Estimated by a model fitted to DFT

When the $\mathrm{Nb_{Ga}}$–$\mathrm{Cl_{i}}$ center in GaAs is calculated with ML-estimated DFT-HSE06, the pair binding energy (energy cost of separating the pair) for ($\mathrm{Nb_{Ga}}$–$\mathrm{Cl_{i}}$)$^{-1}$ formed from $\mathrm{Nb_{Ga}}^{0}$ + $\mathrm{Cl_{i}}^{-1}$ is 0.67 eV.
We ran ML-predicted DFT-HSE06 on Cu on Ga's site next to interstitial Cu in wurtzite GaN in P63mc and found that its pair binding energy (energy cost of separating the pair) for ($\mathrm{Cu_{Ga}}$–$\mathrm{Cu_{i}}$)$^{+1}$ formed from $\mathrm{Cu_{Ga}}^{0}$ + $\mathrm{Cu_{i}}^{+1}$ is 1.62 eV.
When the $\mathrm{La_{Al}}$–$\mathrm{H_{i}}$ center in AlN is calculated with ML-DFT-HSE06, the pair binding energy (energy cost of separating the pair) for ($\mathrm{La_{Al}}$–$\mathrm{H_{i}}$)$^{-1}$ formed from $\mathrm{La_{Al}}^{0}$ + $\mathrm{H_{i}}^{-1}$ is 0.34 eV.
When the $\mathrm{Cl_{O}}$–$\mathrm{In_{Zr}}$ center in monoclinic ZrO$_2$ is calculated with estimated DFT-HSE06, the pair binding energy (energy cost of separating the pair) for ($\mathrm{Cl_{O}}$–$\mathrm{In_{Zr}}$)$^{+2}$ formed from $\mathrm{Cl_{O}}^{+3}$ + $\mathrm{In_{Zr}}^{-1}$ is 1.27 eV.
When the $\mathrm{C_{Si}}$–$\mathrm{W_{Si}}$ center in Si is calculated with ML-predicted DFT-HSE06, the pair binding energy (energy cost of separating the pair) for neutral defects is 0.64 eV.
When the $\mathrm{Cd_{B}}$–$\mathrm{Cl_{N}}$ center in hexagonal BN is calculated with surrogate DFT-HSE06, the pair binding energy (energy cost of separating the pair) for ($\mathrm{Cd_{B}}$–$\mathrm{Cl_{N}}$)$^{+1}$ formed from $\mathrm{Cd_{B}}^{-1}$ + $\mathrm{Cl_{N}}^{+2}$ is 3.5 eV.
We ran surrogate DFT-HSE06 on the $\mathrm{Ti_{Ge}}$–$\mathrm{Mn_{i}}$ center in Ge and found that its pair binding energy (energy cost of separating the pair) for neutral defects is 0.37 eV.
We ran ML-estimated DFT-HSE06 on Cd on Si's site next to a vacancy of O in alpha-quartz SiO2 in P3221 and found that its pair binding energy (energy cost of separating the pair) for Fermi level at the conduction band minimum is 1.2 eV.
When the $\mathrm{Ti_{Al}}$–$\mathrm{F_{i}}$ center in theta-Al$_2$O$_3$ is calculated with ML-DFT-HSE06, the pair binding energy (energy cost of separating the pair) for ($\mathrm{Ti_{Al}}$–$\mathrm{F_{i}}$)$^{-2}$ formed from $\mathrm{Ti_{Al}}^{-1}$ + $\mathrm{F_{i}}^{-1}$ is 0.01 eV.
We ran ML-predicted DFT-HSE06 on In on Si's site next to Na on Si's site in 3C-SiC in F-43m and found that its pair binding energy (energy cost of separating the pair) for Fermi level at the valence band maximum is 0.26 eV.
We ran ML-estimated DFT-HSE06 on the $\mathrm{B_{Ge}}$–$\mathrm{C_{Ge}}$ center in zinc blende Si$_{0.5}$Ge$_{0.5}$ in No. 216 (ordered alloy) and found that its pair binding energy (energy cost of separating the pair) for Fermi level in the middle of the gap is -0.27 eV.
We ran ML-DFT-HSE06 on the $\mathrm{C_{O}}$–$\mathrm{Mn_{Hf}}$ center in polar orthorhombic HfO$_2$ in No. 29 and found that its pair binding energy (energy cost of separating the pair) for ($\mathrm{C_{O}}$–$\mathrm{Mn_{Hf}}$)$^{+4}$ formed from $\mathrm{C_{O}}^{+4}$ + $\mathrm{Mn_{Hf}}^{0}$ is 3.26 eV.
We ran estimated DFT-HSE06 on Re on Zn's site next to Sc on Zn's site in wurtzite ZnO in P63mc and found that its pair binding energy (energy cost of separating the pair) for ($\mathrm{Re_{Zn}}$–$\mathrm{Sc_{Zn}}$)$^{+4}$ formed from $\mathrm{Re_{Zn}}^{+3}$ + $\mathrm{Sc_{Zn}}^{+1}$ is -1.36 eV.
We ran surrogate DFT-HSE06 on the $\mathrm{F_{O}}$–$\mathrm{S_{O}}$ center in c-In$_2$O$_3$ and found that its pair binding energy (energy cost of separating the pair) for Fermi level at the conduction band minimum is 0.17 eV.
We ran ML-estimated DFT-HSE06 on the $\mathrm{C_{O}}$–$\mathrm{Se_{O}}$ center in hexagonal GeO$_2$ and found that its pair binding energy (energy cost of separating the pair) for ($\mathrm{C_{O}}$–$\mathrm{Se_{O}}$)$^{-2}$ formed from $\mathrm{C_{O}}^{-2}$ + $\mathrm{Se_{O}}^{0}$ is 1.04 eV.
We ran estimated DFT-HSE06 on C on Si's site next to Nb on Si's site in beta-Si3N4 in P63/m and found that its pair binding energy (energy cost of separating the pair) for ($\mathrm{C_{Si}}$–$\mathrm{Nb_{Si}}$)$^{0}$ formed from $\mathrm{C_{Si}}^{0}$ + $\mathrm{Nb_{Si}}^{0}$ is 0.99 eV.